| formula | space group | functional | ΔE_f [eV/atom] |
|---|---|---|---|
| Li6O4 | P3112 | ML-HSE06 | -1.7 |